Machine-learning estimates, not calculations

ML-estimated HSE06 run on monoclinic HfO2, interstitial Ni next to interstitial O finished: binding energy of the complex formed via Ni_i(+1) + O_i(0) → Ni_i–O_i(+1) = 0.76 eV